Estimated by a model fitted to DFT

Calculations on LaBi(100) [Fm3̄m]/Ba₂ZnN₂(001) [I4/mmm] with estimated r²SCAN+rVV10 (remark: this method failed a lab check: work of separation) yield a work of separation of 0.65 J/m².
With estimated r²SCAN+rVV10, we obtain for WSi₂(101) [I4/mmm]/NaI(110) [Fm3̄m] (remark: this method failed a lab check: work of separation) a work of separation of 0.4 J/m².